{"formula": "ZrCuSi", "sg": "P4/nmm", "xc": "ML-r²SCAN", "66 component of the elastic stiffness tensor in Voigt notation [GPa]": 130.2}
{"formula": "AuCuGa3Sc2", "sg": "Pmc21", "xc": "ML-r²SCAN", "66 component of the elastic stiffness tensor in Voigt notation [GPa]": 67.5}
{"formula": "Al8Fe6PtAu", "sg": "P4/mmm", "xc": "ML-r²SCAN", "66 component of the elastic stiffness tensor in Voigt notation [GPa]": 87.3}
{"formula": "Sc3SeZr2", "sg": "P4mm", "xc": "ML-r²SCAN", "66 component of the elastic stiffness tensor in Voigt notation [GPa]": 46.0}